crystal  theory  remark  static dielectric constant
a-B₄₆N₂₇H₂₇ (at.%, density 2.618 g/cm³)  ML-r²SCAN  a learned potential made the glass  8.8
amorphous Bi24Te34Ga42  ML-r²SCAN  a learned potential made the glass  24.1
amorphous Mo64Al36 oxide  ML-r²SCAN  a learned potential made the glass  9.1
a-Hf-Y-Al-O (cation ratio Hf:Y:Al = 74:16:10)  ML-r²SCAN  a learned potential made the glass  18.3